Neural-network predictions (not first-principles results)

When amorphous Ge74Y26 oxynitride with 8% N is calculated with ML-r²SCAN+rVV10 (remark: a learned potential made the glass), the avg. CN of cations is 4.91. We ran ML-r²SCAN+rVV10 on amorphous Zr36La33Al31 oxide (remark: a learned potential made the glass) and found that its avg. CN of cations is 5.99. We ran ML-r²SCAN+rVV10 on Al0.44Pb0.24Sr0.2Zr0.12O1.34 glass (remark: a learned potential made the glass) and found that its avg. CN of cations is 4.90. We ran ML-r²SCAN+rVV10 on Hf0.63Ge0.19Si0.18OxNy glass (N/(N+O) = 0.17) (remark: a learned potential made the glass) and found that its avg. CN of cations is 5.43. When Si0.94Ge0.06OxNy glass (N/(N+O) = 0.13) is calculated with ML-r²SCAN+rVV10 (remark: a learned potential made the glass), the avg. CN of cations is 3.99. When amorphous Ge41Nb33Hf20Al6 oxide is calculated with ML-r²SCAN+rVV10 (remark: a learned potential made the glass), the avg. CN of cations is 5.02. We ran ML-r²SCAN+rVV10 on amorphous Al72Si17Zr11 oxide (remark: a learned potential made the glass) and found that its avg. CN of cations is 4.68. When Hf0.66Al0.29Ti0.05O1.855 glass is calculated with ML-r²SCAN+rVV10 (remark: a learned potential made the glass), the avg. CN of cations is 5.89. When amorphous Si44Sn43In13 oxide is calculated with ML-r²SCAN+rVV10 (remark: a learned potential made the glass), the avg. CN of cations is 4.90. When Zr0.72Bi0.14Nb0.14O2 glass is calculated with ML-r²SCAN+rVV10 (remark: a learned potential made the glass), the avg. CN of cations is 6.35. We ran ML-r²SCAN+rVV10 on Hf0.58Zr0.3Ta0.09Si0.03O2.045 glass (remark: a learned potential made the glass) and found that its avg. CN of cations is 6.36. We ran ML-r²SCAN+rVV10 on amorphous Ni57Ta43 oxide (remark: a learned potential made the glass) and found that its avg. CN of cations is 5.30.